All values below are estimates from a machine-learned model of what the named method would give, not calculations or measurements. Some random noise has been added.

Estimated r2SCAN interface segregation energy for Al at a site normally held by Si at the Ru (hcp)/Si(111) interface (remark: an idealized interface): about -0.95 eV.
In this work, the interfacial work of separation for Au(001) on VN(110) (rock salt structure) with F at 11.3 atoms per nm² where the two meet (remark: this method has passed no lab check, and failed one on pairs that react) at the estimated r2SCAN+rVV10 level is about 0.6 J/m².
The estimated HSE06 pair binding strength (energy by which the neutral pair lies below its separate neutral constituents) for one Se atom in place of a host Ge atom next to Re at a site normally held by Ge in SiGe is 1.28 eV.
When the TiN(001)-on-CrB-type NbB(010) interface carrying 2.4 atoms of Zr per square nanometre (remark: not checked against measurements) is treated with estimated r2SCAN, the relaxed work of separation (impurity left on the energetically preferred surface) is 0.8 J/m2.
Modelling the first-neighbour pair formed by the Re_Si substitutional defect and Ga on a host lattice site in silicon with estimated HSE06, one finds that the binding energy (cost of moving the two defects far apart, all species neutral) is 0.20 eV.
Question: For an added Cu atom on top of the layer with the Cr adatom as its nearest neighbour in monolayer MoSe2, what is the pair binding strength (energy by which the neutral pair lies below its separate neutral constituents) in estimated HSE06? Answer: 1.18 eV.
The table lists the estimated r2SCAN+rVV10 interfacial work of separation for the W(110)/NbO(110) (niobium monoxide structure) boundary decorated with 3.0 atoms/nm² of Cl (remark: this method has passed no lab check, and failed one on pairs that react) as 1.8 J/m2.
Our estimated r2SCAN estimate of the segregation energy per atom (most stable interface position minus a position inside the semiconductor) for the Pb/SiGe(001) interface with Ni at an interstitial site (remark: an idealized interface) is -1.21 eV.
According to estimated r2SCAN, the dopant segregation energy (best interface site relative to the semiconductor interior, negative if the interface is preferred) for substitutional Zn on the Ge site at the interface that Ge(111) forms with Ru2Si (remark: an idealized interface) equals -1.2 eV.
Estimated HSE06 predicts the interstitial-to-cluster binding energy for the complex formed when the Ru_i defect joins the vacancy-dopant cluster MgV in Si (remark: all defects neutral) to be 2.79 eV.
Modelling one Te atom in place of a host Si atom at the Si(111) face beneath a layer of Pd5In3 (remark: an idealized interface) with estimated r2SCAN, one finds that the energy of segregation (dopant at the optimal interface site minus dopant in the semiconductor) is -1.9 eV.
If estimated r2SCAN is used for an interface between Ta and Ge(001) containing Zr at an interstitial site (remark: an idealized interface), the resulting best-site segregation energy is about -2.6 eV.
The table lists the estimated r2SCAN dopant segregation energy for substitutional As on the Si site at the interface of Si(001) with an overlayer of amorphous Mg0.8Al0.2O1.1 (remark: an idealized interface; a learned potential made the glass) as about -0.37 eV.
Checked the estimated HSE06 interstitial-to-cluster binding energy for Ge (Fd-3m) containing the Zn interstitial attached to the vacancy-dopant cluster As4V (remark: all defects neutral) and got 3.4 eV.
With estimated HSE06, the overall cluster binding energy (all species neutral, positive when more stable than the fully separated parts) for the MgBi2V cluster in germanium is 5.0 eV.
